{"formula": "CsCr₃S₃", "sg": "P6₃/m", "xc": "ML-r2SCAN", "low-frequency dielectric constant": 9.3}
{"formula": "Cr4Ti5GeO18", "sg": "P-1", "xc": "ML-HSEsol", "low-frequency dielectric constant": 25.4}
{"formula": "MgFe₃Se₄", "sg": "P3m1", "xc": "ML-r2SCAN+U and HSE06", "low-frequency dielectric constant": 8.6}
{"formula": "NH4MnAs3S6", "sg": "R3", "xc": "ML-r2SCAN and PBEsol+U", "low-frequency dielectric constant": 10.9}
{"formula": "Zn2Ta3O9", "sg": "Cc", "xc": "ML-r2SCANh", "low-frequency dielectric constant": 41.0}
{"formula": "Ca3Nb6O11", "sg": "P-3m1", "xc": "ML-r2SCAN", "low-frequency dielectric constant": 13.3}
{"formula": "GaBiF6", "sg": "P-1", "xc": "ML-r2SCAN+U and HSE06", "low-frequency dielectric constant": 12.3}
{"formula": "Hf₂ZrS₆", "sg": "P2₁/c", "xc": "ML-r2SCAN", "low-frequency dielectric constant": 23.1}
{"formula": "KSnAl₂(AsO₄)₃·2H₂O", "sg": "C2/c", "xc": "ML-r2SCAN+U and HSE06", "low-frequency dielectric constant": 7.2}
{"formula": "K₂Li₁₄Zr₃O₁₄", "sg": "Immm", "xc": "ML-r2SCAN", "low-frequency dielectric constant": 12.8}
{"formula": "Mn(PO₃)₂", "sg": "Pa3̄", "xc": "ML-r2SCAN+U and HSE06", "low-frequency dielectric constant": 6.10}
{"formula": "Rb3NaFe4O8", "sg": "P21", "xc": "ML-r2SCAN", "low-frequency dielectric constant": 10.3}
{"formula": "LiH2TaO4", "sg": "Pna21", "xc": "ML-r2SCAN", "low-frequency dielectric constant": 15.6}
{"formula": "Tm₂ScLuO₆", "sg": "P2₁/c", "xc": "ML-r2SCAN+U and HSE06", "low-frequency dielectric constant": 25.3}
{"formula": "Cs3VO3S", "sg": "P21/m", "xc": "ML-r2SCAN", "low-frequency dielectric constant": 7.8}
{"formula": "lutetium orthotantalate (LuTaO₄)", "sg": "I4₁md", "xc": "ML-HSE06", "low-frequency dielectric constant": 34.9}
{"formula": "Mg₂HgZnO₄", "sg": "I4̄2m", "xc": "ML-r2SCAN", "low-frequency dielectric constant": 10.2}
{"formula": "Zn₂InRuO₆", "sg": "C2/c", "xc": "ML-HSE06", "low-frequency dielectric constant": 15.2}
{"formula": "dimagnesium diborate (Mg₂B₂O₅)", "sg": "P1", "xc": "ML-HSEsol", "low-frequency dielectric constant": 6.46}
{"formula": "MgSi₁₁C₁₁", "sg": "P3m1", "xc": "ML-r2SCAN", "low-frequency dielectric constant": 10.4}
{"formula": "Nd₂Y₂Ta₆O₂₁", "sg": "Ibam", "xc": "ML-HSEsol", "low-frequency dielectric constant": 36.6}
{"formula": "Ac₆Tl₂Ga₅Co₃O₂₂", "sg": "R3", "xc": "ML-r2SCAN+U", "low-frequency dielectric constant": 37.8}
{"formula": "ZrMn₃SbPb₃Br₆", "sg": "P2₁/m", "xc": "ML-r2SCAN+rVV10 and HSE06", "low-frequency dielectric constant": 15.4}
{"formula": "MnNb₄CuNi₂O₁₄", "sg": "P1̄", "xc": "ML-r2SCAN+U and HSE06", "low-frequency dielectric constant": 20.2}
{"formula": "barium aluminum sulfide (BaAl₂S₄)", "sg": "Cccm", "xc": "ML-r2SCAN and r2SCAN+rVV10", "low-frequency dielectric constant": 7.5}
{"formula": "LaCeSe₂F₂", "sg": "P4mm", "xc": "ML-r2SCAN+U and HSE06", "low-frequency dielectric constant": 18.6}
{"formula": "Cs₃K₃Cu₂Br₁₀", "sg": "Ibam", "xc": "ML-r2SCAN and r2SCAN+rVV10", "low-frequency dielectric constant": 7.2}
{"formula": "In₆AgBiSe₁₁", "sg": "Cmc2₁", "xc": "ML-r2SCAN", "low-frequency dielectric constant": 16.2}
{"formula": "C₆H₅Cl₂NO", "sg": "P1̄", "xc": "ML-r2SCAN", "low-frequency dielectric constant": 4.18}
{"formula": "CaMgPF", "sg": "P4/nmm", "xc": "ML-r2SCAN", "low-frequency dielectric constant": 15.0}
{"formula": "SrY₂Se₄", "sg": "I4̄2d", "xc": "ML-r2SCAN and r2SCAN+rVV10", "low-frequency dielectric constant": 19.2}
{"formula": "BaTa₃Tl₃CoO₁₁", "sg": "C2", "xc": "ML-r2SCAN", "low-frequency dielectric constant": 80}